These calculated values have been blurred a little, so none is exact

Calculations on the nearest-neighbour pair of Be on the Ga sublattice and N occupying one O site in β-Ga2O3 (space group C2/m) with approximate HSE06 (remark: Be_Ga–N_O(+1) is lower with its parts further apart) yield a binding energy for Be_Ga(-1) + N_O(+2) → Be_Ga–N_O(+1) of 1.49 eV.

With approximate HSE06, we obtain for Sn on Hf's site next to Sr on Hf's site in monoclinic HfO2 (remark: the host may rearrange around Sn_Hf–Sr_Hf(0); the host may rearrange around Sr_Hf(0)) a neutral-state association energy of 0.34 eV.